Machine-learning estimates, not calculations

Formula; Method; Remark; Work of separation per unit area [J/m^2]
hexagonal TaSi2(10-11) grown on 1T-PtTe2(0001); ML-predicted r2SCAN+rVV10; -; 1.3
Fm-3m Ag(110) on Fd-3m Fe3O4(100); ML-predicted r2SCAN+rVV10; -; 1.3
orthorhombic Sr2SnS4(010) grown on cubic pyrochlore Ca2Ta2O7(110); ML-predicted r2SCAN+rVV10; -; 0.9
cubic ZrMo2(111) grown on hexagonal NbAu2(10-10); ML-predicted r2SCAN+rVV10; -; 5.5
C49 ZrSi2(001) grown on cubic Si(110); ML-predicted r2SCAN+rVV10; this method failed a lab check: work of separation; 2.1
face-centered cubic Ag(111) grown on hexagonal MnTe(10-10); ML-predicted r2SCAN+rVV10; this method failed a lab check: work of separation; 0.8
cubic LaZn(100) grown on hexagonal Sm(0001); ML-predicted r2SCAN+rVV10; -; 2.1
tetragonal ZnP2(001) grown on cubic Ar(100); ML-predicted r2SCAN+rVV10; -; 0.1
Pnma Ru2Si(001) on I41md NbAs(103); ML-predicted r2SCAN+rVV10; -; 3
R-3m PdCoO2(0001) on Fm-3m Mg2Sn(111); ML-predicted r2SCAN+rVV10; this method failed a lab check: work of separation; 3.1
face-centered cubic Rh(111) grown on CrSi2-type TaGe2(10-11); ML-predicted r2SCAN+rVV10; -; 4.1
hexagonal YCuO2(11-22) grown on cubic CaSe(100); ML-predicted r2SCAN+rVV10; -; 0.9